The following values are all machine-learning estimates of the named functional's results, rather than calculations or measurements. Some random noise has been added.

The ML-hybrid DFT (HSE06) number for the association energy for neutral defects (positive if bound) of the Sn_{C}–N_{i} pair in diamond (C) is 1.90 eV.
In this work, the association energy for neutral defects (energy cost of separating the pair) for silicon-site strontium neighboring germanium-site gold in zinc blende SiGe (an ordered alloy) at the ML-hybrid DFT (HSE06) level is 1.7 eV.
The predicted pair binding energy for one sodium atom in place of a host Mo atom and boron at a site normally held by Mo on neighbouring sites in single-layer MoS2 (remark: all defects neutral), using ML-hybrid DFT (HSE06), is 1.98 eV.
According to ML-hybrid DFT (HSE06), the pair binding energy for neutral defects (positive = bound) for Hf on N's site next to Ni on Si's site in Si2N2O (Cmc21) equals 5.5 eV.
The ML-DFT (r2SCAN) work of adhesion (energy per area to part the interface into relaxed surfaces, leaving the impurity where the energy is lower) for a film of Ag (111) on pseudobrookite-type Ta3N5 (110) with a sheet density of 5.3e14 nitrogen atoms per cm² at the interface (remark: not checked against measurements) is 0.1 J m-2.
Note on the TiN (001)/TiO2 (100) (rutile type) stack with 13.6 atoms/nm² of hydrogen between the layers (remark: this method failed a lab check: a work of adhesion's change between two substrates): work of separation (relaxed, with the impurity staying on whichever surface gives the lower energy) with ML-r²SCAN+rVV10 is 0.49 J m-2.
The ML-hybrid DFT (HSE06) prediction for the defect-defect binding energy of single-layer MoSe2 with titanium on the Mo sublattice sitting right next to a vacancy left by a missing Mo atom (remark: all defects neutral) is 1.1 eV.
We consider Hf-terminated aluminium diboride-type HfB2 (0001) coated with Pb (111), with 3.9 oxygen atoms per square nanometre at the boundary (remark: not checked against measurements), for which the ML-DFT (r2SCAN) relaxed work of separation (cost per unit area of detaching the film, with the impurity on the more favourable face) is about 1.01 J m-2.
Based on ML-DFT (r2SCAN), the relaxed film-substrate work of separation for the TiN (001)/TiSi2 (111) (C49 type) junction incorporating 2.9e14 atoms/cm² of nitrogen (remark: not checked against measurements) is estimated at 0.8 J m-2.
